| Compound | Space group | Case | Theory | Remark | Result |
|---|---|---|---|---|---|
| orthorhombic Y₂Zr | Pnma, #62 | zirconium–yttrium anti-site defect pair, charge: 0 | ML-r2SCAN | - | energy to exchange two nearby atoms 0.56 eV |
| Rh(001)/NaCl(001) stack | - | - | ML-r²SCAN+rVV10 with HSE06 band edges | - | electron barrier 2.67 eV |
| orthorhombic CaCdGa₄O₈ | Imm2, #44 | evaluated at temperature T = 300 K | ML-r2SCAN | - | isotopically pure lattice thermal conductivity 3.5 W/(m K) |
| HfNbF6 | Fm-3m | (110) surface | ML-r2SCAN | - | surface energy 0.60 J/m² |
| Ca4V2O9 | P-3c1 | - | ML-r2SCAN | without LO-TO splitting | top optical phonon 754 cm⁻¹ |
| TaNbAs2O6 | P21/c | - | ML-r²SCAN+U | without LO-TO splitting | top optical phonon 851 cm⁻¹ |
| orthorhombic CdCsO₉P₃ | Pnma, #62 | antisite cesium on the cadmium sublattice (Cs(Cd)) | ML-HSE06 | further charges may be stable | transition level above valence band (0/-1) 0.67 eV |
| Lu on diamond(110) | - | - | ML-r²SCAN with HSE06 band edges | this method failed a lab check | electron barrier 4.31 eV |
| Lu2HfSnS6 | R3 | - | ML-r²SCAN+rVV10 | - | hole mass 1.03 m_e |
| trigonal MgMoO₆Ti | P312, #149 | - | ML-r²SCANh | - | static permittivity 45.7 |
| amorphous N68Ge24Mo8 | - | - | ML-r2SCAN | a learned potential made the glass | formation energy -0.09 eV/atom |
| Pnma MoO3(100) on Pnma SrZrO3(010), fit 2 | - | - | ML-r²SCAN+rVV10 with HSE06 band edges | - | valence offset (film less substrate) -1.79 eV |
| orthorhombic O₁₂Sn₃W₂ | Pbcn, #60 | - | ML-r2SCAN | - | mean electron mass 1.16 electron masses |
| tetragonal B₂LaNi₅ | I4/mcm, #140 | (0 0 1) surface plane | an ML model of the study of adsorption in HSE06+D4 (starting from r²SCAN's structures) | - | adsorption energy of C by HSE06+D4 1.91 eV |
| orthorhombic CaRhSr | Pnma, #62 | (1 0 0) surface plane | ML-r2SCAN | - | work function 2.44 eV |
| amorphous Te51Si32Al17 oxide | - | - | ML-r²SCAN with HSE06's shift | a learned potential made the glass; this method failed a lab check | estimated Tauc gap 3.87 eV |
| Pt₃Ta/a-SiO₂ interface | - | - | ML-r2SCAN | a learned potential made the glass; this method failed a lab check | effective work function 4.69 eV |
| amorphous Ti₀.₇₆Nb₀.₂₄O₂.₁₂ | - | - | ML-r2SCAN | a learned potential made the glass | static dielectric constant 30.7 |
| triclinic Mn₂O₂SSeSr₂ | P-1, #2 | - | ML-r2SCAN | - | energy of formation -2.14 eV per atom |
| amorphous Si80Al20 oxide | - | - | ML-r2SCAN | a learned potential made the glass | estimated gap with tail states 4.99 eV |
| orthorhombic O₄SeTl₂ | P2₁2₁2₁, #19 | - | ML-r2SCAN | - | mean electron mass 1.14 electron masses |
| monoclinic BeTe₇Y₄ | P2₁, #4 | - | ML-HSEsol | - | energy of formation -1.43 eV per atom |
| orthorhombic AsBa₂BiSe₅ | Cmc2₁, #36 | - | ML-r²SCAN+rVV10 | - | energy of formation -1.22 eV per atom |
| tetragonal In₂La₂O₇Sr | I4/mmm, #139 | vacancy on the lanthanum sublattice (V(La)), optimal growth conditions for forming the defect | ML-r²SCAN with HSE06 band edges | further charges may be stable | formation energy with Fermi level in mid gap 1.31 eV |
| Pr2NbO4(AsO4) | I-4m2 | (001) surface | an ML model of the study of adsorption in HSE06+D4 (starting from r²SCAN's structures) | - | adsorption energy of F by HSE06+D4 1.69 eV |
| GaSb/InAlAs (In content 68.75%), coherently strained to (001)-oriented InP | - | - | ML-HSE06 + spin-orbit coupling | this method failed a lab check | hole barrier from the first layer into the second 0.98 eV |
| Al with Ca in solid solution (500 K) | - | - | ML-r2SCAN | - | free energy of segregation to grain boundaries -1.11 eV |
| amorphous As₀.₁₂Sb₀.₂₄Se₀.₆₄ | - | - | ML-r²SCAN with HSE06's shift | a learned potential made the glass; this method failed a lab check | estimated Tauc gap 1.36 eV |
| ZnO(10-10) [P6₃mc] on a TiO₂(101) [P4₂/mnm] substrate | - | - | ML-r²SCAN+rVV10 | this method failed a lab check | work of separation 1.31 J/m² |
| rhombohedral AgRb₃Se₂ | R-3c, #167 | neutral vacancy on the silver sublattice (V(Ag)), Ag-rich limit | ML-r²SCAN+rVV10 | - | defect formation energy 1.36 eV |
| Ti2FeCoSi | R3m | - | ML-r2SCAN | - | energy of formation -0.50 eV per atom |
| InAsP (P content 68.75%)/In₀.₃₇₅Al₀.₆₂₅As₀.₁₂₅P₀.₈₇₅, coherently strained to (001)-oriented GaAs | - | - | ML-HSE06 + spin-orbit coupling | this method failed a lab check | hole barrier from the first layer into the second 0.65 eV |